Estimates, from a fitted model

For each compound: ML-estimated band gap energy [eV]; ML-estimated thermal conductivity [W/(m K)]; ML-estimated average volume per atom [Å³]
EuTlPSe4, 1.8, 0.71, 28.7
WS<sub>1.98</sub>O<sub>0.02</sub> (#194), 2.0, 99, 17.73
Hg<sub>3</sub>PSe<sub>4</sub>I, 2.2, 0.384, 28.4
C0.7Co0.3, 1.1, 28.5, 8.43
CoOCl, 2.7, 6.2, 15.69
Li8Sr2Al3In3P10, 1.8, 3.46, 19.68
K<sub>10</sub>NdSm<sub>3</sub>As<sub>6</sub>Se<sub>26</sub>, 1.7, 0.56, 30.3
PrIn₀.₉Al₂.₁S₆, 2.4, 0.87, 21.9
Cs<sub>2</sub>Na<sub>0.8</sub>K<sub>0.2</sub>ScI<sub>6</sub>, 3.0, 0.457, 43.4
Be<sub>3</sub>Ga<sub>2</sub>Ge<sub>6</sub>O<sub>18</sub>, 6.0, 6.9, 12.11
Fe0.6SiRu0.4O3 (C2/c), 2.2, 3.91, 10.94
Cd3In2S6, 2.5, 1.93, 24.3
CoGeS<sub>3</sub>, 1.7, 4.45, 19.16
Ag<sub>2</sub>InAl<sub>0.94</sub>Sc<sub>0.06</sub>Te<sub>4</sub> (#82), 1.5, 0.88, 31.2
ordered Ba<sub>0.2</sub>Ca<sub>0.8</sub>Se, 3.6, 3.82, 28.1
Ho<sub>2</sub>Se<sub>3</sub> (diholmium triselenide), 2.0, 1.98, 27.1
SbBiRh, 0.41, 4.50, 22.7
GeAsSe3 (R-3), 1.6, 1.58, 25.8
BaGaCuS<sub>3</sub>, 2.6, 1.00, 22.5
Li<sub>2</sub>Tl<sub>4</sub>O<sub>7</sub>, 2.1, 2.46, 13.17
MgY<sub>2</sub>HfO<sub>6</sub>, 5.9, 3.58, 12.13
Tl<sub>4</sub>CdF<sub>6</sub>, 3.9, 0.61, 19.87
KSmGeS<sub>4</sub> (#4), 3.1, 1.20, 25.7
Sn<sub>0.4</sub>Ca<sub>0.6</sub>Se (#225), 1.3, 1.15, 27.0